A fitted model's guesses for real and hypothetical materials.

[ML-HSE06+SOC] In₀.₁₈₇₅Al₀.₁₈₇₅Ga₀.₆₂₅As/In₀.₀₆₂₅Al₀.₄₃₇₅Ga₀.₅P₀.₇₅Sb₀.₂₅ (substrate: Ge(110)) (remark: this method failed a lab check): hole barrier from the first layer into the second = 0.13 eV